Rough figures, taken from calculations and perturbed at random.

For a substitutional nitrogen impurity at the oxygen site paired with a substitutional tantalum impurity at the hafnium site in monoclinic hafnium oxide (remark: N_O–Ta_Hf(+6) has rearranged away from the named sites; N_O–Ta_Hf(+6) may not be converged; the host may rearrange around N_O–Ta_Hf(+5)), we find the approximate DFT-r2SCAN (5+/6+) CTL above the VBM to be about -0.5 eV.
For a substitutional lanthanum impurity at the hafnium site paired with a substitutional magnesium impurity at the hafnium site in monoclinic hafnium oxide (P2_1/c), we find the approximate DFT-HSE06 association energy for La_Hf′ + Mg_Hf′′ ⇌ (La_Hf–Mg_Hf)′′′ (positive means attraction) to be about -0.2 eV.
[approximate DFT-r2SCAN] The bulk-to-interface segregation energy ΔE_seg (GaAs bulk reference) for interstitial F at the Al0.25Ga0.75As/GaAs(001) interface (1.56×10¹⁴ atoms/cm²) is about -0.58 eV.
When a Bi2Te3/Sb2Te3 van der Waals heterostructure is treated with approximate r2SCAN+rVV10 with HSE06 band edges, the ΔE_c (Bi2Te3 relative to Sb2Te3) is -1.04 eV.
For reference, the approximate DFT-HSE06 association energy for O_N′ + Zr_Al′ ⇌ (O_N–Zr_Al)′′ (positive means attraction) for a substitutional oxygen impurity at the nitrogen site paired with a substitutional zirconium impurity at the aluminum site in wurtzite aluminum nitride (P6_3mc) is about 1.8 eV.
At the approximate DFT-HSE06 level, the (4-/2-) CTL above the VBM for a substitutional carbon impurity at the silicon site paired with a substitutional magnesium impurity at the silicon site in β-silicon nitride (remark: some electrons of C_Si–Mg_Si(-4) may be the host's own; C_Si–Mg_Si(-4) may not be converged) is about 5.04 eV.
Note that the approximate r2SCAN+rVV10 with HSE06 band edges ΔE_v (WS2 relative to PtSe2) for PtSe2 on WS2 (remark: this method failed a lab check: barrier for holes) is about -0.68 eV.
